ML estimates for materials that may not exist.

Sb3O7F in Cmmm by ML-r2SCAN+rVV10 → predicted band gap 0.5 eV
interface of CaHfO3 with SrZrO3 (substrate: SrTiO3(001)) by an ML model of a dielectric-dependent hybrid + spin-orbit coupling (remark: this method failed a lab check) → ΔEc (second layer relative to the first layer) -0.9 eV
CaHf0.25Sn0.75O3/SrSnO3 on SrTiO3(001) by an ML model of a dielectric-dependent hybrid + spin-orbit coupling (remark: this method failed a lab check) → ΔEv (first layer relative to the second layer) 0.1 eV
SnSeS in P3m1, Sn-site Ga by ML-HSE06 (remark: further charges may be stable) → (+/0) thermodynamic transition level above the valence band edge 0.5 eV